{"compound": "Sr3Ca2In10CuPd4Au4", "space_group": "Amm2", "method": "ML-DFT (r2SCAN)", "density of states at the Fermi level [per eV per atom]": 0.395}
{"compound": "La₂Rh₃AlSi₄", "space_group": "P4̄m2", "method": "ML-DFT (r2SCAN)", "density of states at the Fermi level [per eV per atom]": 0.529}
{"compound": "Zr₁₄Mn₇ZnW₂N₄", "space_group": "C2", "method": "ML-DFT (r2SCAN)", "density of states at the Fermi level [per eV per atom]": 0.556}
{"compound": "Nb₂PtAl₈", "space_group": "P4/mmm", "method": "ML-DFT (r2SCAN)", "density of states at the Fermi level [per eV per atom]": 0.383}
{"compound": "Ca₂Rh₄AlGa₃", "space_group": "Imm2", "method": "ML-DFT (r2SCAN)", "density of states at the Fermi level [per eV per atom]": 0.371}
{"compound": "Cu₂F", "space_group": "P3̄m1", "method": "ML-DFT (r2SCAN)", "density of states at the Fermi level [per eV per atom]": 0.181}
{"compound": "Hf₃Cu", "space_group": "I4/mmm", "method": "ML-DFT (r2SCAN)", "density of states at the Fermi level [per eV per atom]": 0.658}
{"compound": "La₃TiP₄", "space_group": "P3m1", "method": "ML-DFT (r2SCAN)", "density of states at the Fermi level [per eV per atom]": 0.375}
{"compound": "Ca₂TiRuO₆", "space_group": "I4/m", "method": "ML-DFT (r2SCAN)", "density of states at the Fermi level [per eV per atom]": 0.197}
{"compound": "CuAl5", "space_group": "Cmmm", "method": "ML-DFT (r2SCAN)", "density of states at the Fermi level [per eV per atom]": 0.341}
{"compound": "Ca₃LaZn₄", "space_group": "P4/mmm", "method": "ML-DFT (r2SCAN)", "density of states at the Fermi level [per eV per atom]": 0.607}
{"compound": "CaAgLa2", "space_group": "P4/mmm", "method": "ML-r2SCAN+rVV10", "density of states at the Fermi level [per eV per atom]": 1.02}